{"formula": "hexagonal zirconium (0001)/hexagonal tungsten diselenide (0001) interface", "xc": "ML-r2SCAN+rVV10 with HSE06 band edges", "remark": "this method failed a lab check", "n-type SBH [eV]": 0.6}
{"formula": "Fm-3m TbAs(100) on P-3m1 HfS2(0001)", "xc": "ML-r2SCAN+rVV10 with HSE06 band edges", "remark": "this method failed a lab check; 4f levels left out", "n-type SBH [eV]": 0.2}
{"formula": "MAX-phase Ti2GaN (0001)/monoclinic ditellurium pentoxide (001) interface", "xc": "ML-r2SCAN+rVV10 with HSE06 band edges", "remark": "this method failed a lab check", "n-type SBH [eV]": 0.7}
{"formula": "P63/mmc Ti3SiC2(0001) on F-43m AlAs(111)A", "xc": "ML-r2SCAN+rVV10 with HSE06 band edges", "remark": "this method failed a lab check", "n-type SBH [eV]": 0.7}
{"formula": "P-6m2 NbN(10-12) on R-3 BaSnF6(01-12)", "xc": "ML-r2SCAN+rVV10 with HSE06 band edges", "remark": "this method failed a lab check", "n-type SBH [eV]": 0.7}
{"formula": "tetragonal Mo3B2 (110)/zircon-type hafnium silicate (110) interface", "xc": "ML-r2SCAN+rVV10 with HSE06 band edges", "remark": "this method failed a lab check", "n-type SBH [eV]": 2.4}
{"formula": "cubic titanium nitride (100)/orthorhombic SrCaGe (001) interface", "xc": "ML-r2SCAN+rVV10 with HSE06 band edges", "remark": "this method failed a lab check", "n-type SBH [eV]": 0.6}
{"formula": "R-3m PtCoO2(0001) on I-42d CuAlTe2(110), fit 2", "xc": "ML-r2SCAN+rVV10 with HSE06 band edges", "remark": "this method failed a lab check", "n-type SBH [eV]": 1.3}